Estimates for ideal, clean interfaces

Crystal	Functional	Remark	Work of separation [J/m²]
TaSb2 (10-1) on ScS (100)	ML-predicted r2SCAN+rVV10	-	1.1
R-3m Ti5Al2C3(0001) on Pm-3m TbMg(100)	ML-predicted r2SCAN+rVV10	-	2.96
NbSe2 (0001) on BaMg2Sb2 (0001)	ML-predicted r2SCAN+rVV10	this method failed a lab check: work of separation	0.65
Ti8C5 (01-12) on NbO (100)	ML-predicted r2SCAN+rVV10	-	4.98
C2/c Cu6Sn5(100) on P4/nmm AgLaOS(102)	ML-predicted r2SCAN+rVV10	this method failed a lab check: work of separation	1.02
FeNi (001) on β-W (110)	ML-predicted r2SCAN+rVV10	-	5.39
YPd3 (100) on TiC (100)	ML-predicted r2SCAN+rVV10	-	2.46
Fd-3m TiW(111) [bcc (111)] on I41/amd YSi2(101)	ML-predicted r2SCAN+rVV10	-	4.36
HfH2 (101) on K2Te (110)	ML-predicted r2SCAN+rVV10	this method failed a lab check: work of separation	0.49
LuPd (100) on HfC (100)	ML-predicted r2SCAN+rVV10	-	3.15
Sb (0001)/LaAlO3 (10−10)	ML-predicted r2SCAN+rVV10	this method failed a lab check: a work of adhesion's change between two substrates	0.36
MoP (10-10) on LaTe (100)	ML-predicted r2SCAN+rVV10	-	2.5